Estimates for ideal, clean interfaces

ML-predicted r²SCAN+rVV10 predicts that La(001) on V-ended V3Si(111) (A15 structure) (remark: this method has passed no lab check, and failed one on pairs that react) has a work of separation (WoS) of 2.7 J/m^2.
ML-predicted r²SCAN+rVV10 predicts that a film of tetragonal CoPt(001) on orthorhombic TlF(100) (remark: this method failed a lab check: work of separation) has a work of interfacial separation of 1 J/m^2.
ML-predicted r²SCAN+rVV10 predicts that a film of L12 ThRh3(111) on hexagonal MoC(10-10) has a work of interfacial separation of 4.3 J/m^2.
ML-predicted r²SCAN+rVV10 gives a film of trigonal CaMg2Sb2(0001) on tetragonal LaOF(100) a work of interfacial separation of 1.2 J/m^2.
ML-predicted r²SCAN+rVV10 predicts that I4/mcm Hf2Ge(101) on R-3c Ti2O3(01-12) has a work of interfacial separation of 2.3 J/m^2.
ML-predicted r²SCAN+rVV10 predicts that a film of C15 ZrW2(111) on cubic NiAl(111) has a work of interfacial separation of 4.7 J/m^2.
ML-predicted r²SCAN+rVV10 gives Pnma ThS2(100) on Fm-3m GeTe(100) a work of interfacial separation of 0.4 J/m^2.
ML-predicted r²SCAN+rVV10 predicts that I4/m Ti4O5(101) on Pm-3m LiTl(110) has a work of interfacial separation of 1.9 J/m^2.
ML-predicted r²SCAN+rVV10 predicts that a film of fcc Pd(110) on rhombohedral CuGaO2(01-12) (remark: this method failed a lab check: work of separation) has a work of interfacial separation of 1.6 J/m^2.
ML-predicted r²SCAN+rVV10 gives a film of hexagonal SrPd5(0001) on rock-salt LiF(100) (remark: this method failed a lab check: work of separation) a work of interfacial separation of 0.5 J/m^2.
ML-predicted r²SCAN+rVV10 gives a film of tetragonal HfH2(101) on tetragonal BaS3(100) (remark: this method failed a lab check: work of separation) a work of interfacial separation of 2 J/m^2.
ML-predicted r²SCAN+rVV10 predicts that a film of fcc Au(100) on spinel Co3O4(100) (remark: this method failed a lab check: work of separation) has a work of interfacial separation of 1.6 J/m^2.